Estimated by a model fitted to DFT

Crystal, Method, Remark, Result
Fm-3m Au(110) on P21/c PrCuS2(001), estimated r2SCAN+rVV10, this method failed a lab check: work of separation, ideal work of separation (W_sep) 1.13 J/m²
Sr(111) on top of MnP-structured PtSi(210), estimated r2SCAN+rVV10, "this method has passed no lab check, and failed one on pairs that react", separation work 2.27 J/m²
Co₂FeAl(100) grown on β-W(100), estimated r2SCAN+rVV10, -, ideal work of separation (W_sep) 5.04 J/m²
ZrS(001) grown on Na(100), estimated r2SCAN+rVV10, -, ideal work of separation (W_sep) 0.5 J/m²
CuSe₂(010) grown on TaTe₂(20-1), estimated r2SCAN+rVV10, -, ideal work of separation (W_sep) 0.32 J/m²
Mg(0001) on top of zircon-structured YVO₄(100), estimated r2SCAN+rVV10, this method failed a lab check: a work of adhesion's change between two substrates, separation work 0.75 J/m²
La(111) on top of baryte-structured BaSO₄(100), estimated r2SCAN+rVV10, this method failed a lab check: a work of adhesion's change between two substrates, separation work 0.99 J/m²
NbAs₂(001) grown on Rh₂P(111), estimated r2SCAN+rVV10, -, ideal work of separation (W_sep) 2.92 J/m²